Estimates, from a fitted model

For each compound: ML-estimated volume modulus [GPa]; ML-estimated total thermal conductivity [W/mK]; ML-estimated melting temperature [K]; ML-estimated enthalpy of formation from the elements [eV/atom]; ML-estimated volume per atom [Å³/atom]
Mn2Ag6Bi4Se8S3 = 47.7 0.286 982 -0.38 24
CaTiCl6 = 14.3 1.35 670 -2.1 27
I422 ZnB2F8 = 18.8 2.46 455 -2.9 11.9
LiCd = 36.6 91 794 -0.28 18.3
R-3c AlCoO3 = 239 12.4 1951 -2.4 8.5
Os2Cl2O7 = 11.6 2.52 366 -0.78 18.4
PtNiSb = 166 21.4 1367 -0.35 15.9
Cr2Co2O9 = 57 4.60 1202 -1.5 12.1
HfTiO3.88Se0.12 = 168 2.77 1986 -3.4 11.6
RbCoSe2 = 30.5 2.00 1091 -0.74 27
NaTi2GaO6 = 123 3.18 1551 -2.8 11.5
Sr2Cd = 19.4 22.7 955 -0.20 41
TlCd3Br7 = 18.6 0.463 709 -1.0 30
Sr3Al2Br2O5 = 74 2.13 1662 -3.2 17.2
Rb0.51Sr0.49Co1.9As2 = 56 12.1 1396 -0.50 19.5
Fe0.52Mn0.48 = 133 24.5 1620 -0.03 12.0
Fe2.94Bi0.04O4 = 186 5.9 1614 -1.6 10.2
Cd2SiP4Sn = 77 5.01 1158 -0.24 23
KPr(CO3)2 = 59 1.45 1247 -2.4 13.2
Sr2MgSi2S7 = 47.4 1.19 1358 -1.6 23
Pnma KPLi2C2O4 = 36.9 2.16 978 -1.9 12.8
AgHF2 = 34.9 1.06 506 -1.4 12.5
P4/nmm NdMnAsO0.97F0.03 = 75 4.63 1770 -2.1 18.4
Sb2.95As1.05 = 42.2 6.3 831 -0.03 28
Ca(GaGe)2 = 61 4.56 1027 -0.39 22
Al2Mo3N = 235 6.7 1869 -0.41 13.1
Pm-3m GdO = 151 16.6 2858 -3.1 14.7
Fddd Cu2SiO4 = 101 5.4 1481 -1.8 10.6
NdI4Pb = 17.4 0.428 851 -1.2 41
ErAgS2 = 65 1.10 1483 -1.5 22
SrTiF6 = 46.1 2.02 979 -3.8 13.7
Ba0.7Eu0.3NiGe3 = 75 14.8 1242 -0.52 20